# Neural-network predictions for materials that may not exist

formula, symmetry, system, theory, valence band maximum below the vacuum level [eV]
As2OS2, No. 1, "(110)-oriented surface, from the bulk band edges", ML-r2SCAN meta-GGA, 5.8